Machine-learning estimates for possibly hypothetical materials

| Formula | Symmetry | Functional | Valence spin splitting [meV] |
|---|---|---|---|
| Al<sub>2</sub>Te<sub>2</sub>S | I4<sub>1</sub>md | ML-r2SCAN + spin-orbit coupling | 0.2 |
| CsIn3W2O8(OH)6 | R-3 | ML-r2SCAN + spin-orbit coupling | 0.0 |
| Ba<sub>11</sub>In<sub>6</sub>Ge<sub>2</sub>Se<sub>3</sub>O<sub>21</sub> | P4/mmm | ML-r2SCAN + spin-orbit coupling | 0.0 |
| CsRbCoS<sub>2</sub> | Imm2 | ML-r2SCAN + spin-orbit coupling | 0.1 |